Rb₄NpO₅ (space group #79) by ML-HSE06 hybrid DFT -> electronic dielectric constant 3.0